Crystal	Symmetry	Case	Method	Result
SrCu4P2	P42/mnm	(110) surface	an ML model of the study of adsorption in HSE06+D4 (starting from r2SCAN's structures)	H adsorption energy (HSE06+D4) -0.59 eV
cubic Cu2Ge2O7	Fd-3m	(100) slab	ML-RPBE	RPBE-calculated oxygen adsorption energy ΔE_O* 2.94 eV
Hf2MnPt	P4/mmm	(111) surface	ML-DFT-r2SCAN	DFT-r2SCAN adsorption energy of atomic oxygen -2.81 eV
trigonal SrY2Zr6N9	P-31m	(11-21) slab	ML-BEEF-vdW, on RPBE's structures	energy of adsorption E_ad of hydrogen at the BEEF-vdW level -0.43 eV
orthorhombic Li2Ce2Ge3	Cmcm	(130) slab	an ML model of the study of adsorption in HSE06 (starting from r2SCAN+rVV10's structures)	energy of oxygen adsorption with the Heyd–Scuseria–Ernzerhof (HSE06) functional -2.20 eV
Hf6Ir	Pnma	(010) surface	ML-RPBE	RPBE-calculated hydrogen adsorption energy ΔE_H* -0.95 eV
tetragonal O8Tc5	P-4m2	(110) slab	ML-RPBE	RPBE-calculated hydrogen adsorption energy ΔE_H* -0.48 eV
orthorhombic W3Ge	Cmcm	(010) slab	ML-RPBE	RPBE-calculated carbon adsorption energy ΔE_C* 1.66 eV
orthorhombic Fe3BAl2	Pmmm	(110) slab	ML-RPBE	RPBE-calculated nitrogen adsorption energy ΔE_N* -0.93 eV
B2 YCu	-	(110) slab	ML-RPBE	RPBE-calculated oxygen adsorption energy ΔE_O* -2.42 eV
rhombohedral TaVC2	R-3m	(10-14) slab	an ML model of the study of adsorption in HSE06+D4 (starting from r2SCAN's structures)	CO adsorption energy (HSE06+D4) -0.95 eV
rhombohedral Ir3Pt5P3	R3m	(11-20) slab	an ML model of the study of adsorption in HSE06 (starting from r2SCAN's structures)	energy of fluorine adsorption with the Heyd–Scuseria–Ernzerhof (HSE06) functional -0.39 eV
Ra3RhN3	P63/m	(0001) surface	ML-DFT-r2SCAN	DFT-r2SCAN adsorption energy of atomic hydrogen -0.79 eV
rhombohedral Mg15O16	R-3m	(0001) slab	an ML model of the study of adsorption in HSE06+D4 (starting from r2SCAN+rVV10's structures)	H adsorption energy (HSE06+D4) -0.26 eV
hexagonal TiNbB4	P6/mmm	(10-12) slab	ML-RPBE	RPBE-calculated hydrogen adsorption energy ΔE_H* -0.62 eV
tetragonal NiGaAs	P4/nmm	(101) slab	ML-RPBE	RPBE-calculated hydrogen adsorption energy ΔE_H* 0.05 eV
Pd3P	Pnma	(001) surface	ML-RPBE	RPBE-calculated hydrogen adsorption energy ΔE_H* -0.14 eV
tetragonal LaMgGa2Rh3	I4/mmm	(100) slab	ML-DFT-r2SCAN	DFT-r2SCAN adsorption energy of atomic fluorine -2.16 eV
CuSiO3	Pbcm	(010) surface	ML-RPBE	ΔE_CO* (RPBE) -0.12 eV
Li2MgIrO4	P2	(012) surface	ML-BEEF-vdW, on RPBE's structures	energy of adsorption E_ad of oxygen at the BEEF-vdW level 1.20 eV
cubic SrYLuCu8Ag	F-43m	(100) slab	ML-DFT-r2SCAN	DFT-r2SCAN adsorption energy of atomic fluorine -2.82 eV
hexagonal KAc2MoP6N12	P-62m	(0001) slab	ML-DFT-r2SCAN	DFT-r2SCAN adsorption energy of atomic carbon 4.01 eV
monoclinic ordered Ca2In0.5Al0.5	C2/c	(001) slab	an ML model of the study of adsorption in HSE06 (starting from r2SCAN's structures)	energy of hydrogen adsorption with the Heyd–Scuseria–Ernzerhof (HSE06) functional -0.71 eV
rhombohedral TcCl	R-3m	(0001) slab	an ML model of the study of adsorption in HSE06+D4 (starting from r2SCAN's structures)	CO adsorption energy (HSE06+D4) -0.14 eV
hexagonal Zn12Co2Ni9Au3	P63/mmc	(10-10) slab	ML-DFT-r2SCAN	DFT-r2SCAN adsorption energy of atomic sulfur -1.72 eV
triclinic Ba16GeO17	P1	(0001) slab	an ML model of the study of adsorption in HSE06 (starting from r2SCAN's structures)	ΔE_ads(CO) at the HSE06 level -0.71 eV
cubic NbPt4Ga3	Im-3m	(110) slab	ML-DFT-r2SCAN	energy of adsorption of NH3 (r²SCAN meta-GGA) -1.14 eV
orthorhombic Co2AlB2	Cmmm	(100) slab	ML-RPBE	RPBE-calculated hydrogen adsorption energy ΔE_H* -0.37 eV
orthorhombic Nb3MnIr	Cmcm	(130) slab	ML-DFT-r2SCAN	energy of adsorption of H2O (r²SCAN meta-GGA) -0.93 eV
rhombohedral Rh6Pt3Sn	R-3m	(01-12) slab	ML-RPBE	RPBE-calculated hydrogen adsorption energy ΔE_H* -0.46 eV
monoclinic Mg2In2Te5	C2	(40-3) slab	an ML model of the study of adsorption in HSE06+D4 (starting from r2SCAN's structures)	OH adsorption energy (HSE06+D4) 0.23 eV
hexagonal In5Au	P-6m2	(11-20) slab	ML-RPBE	ΔE_OH* (RPBE) 0.12 eV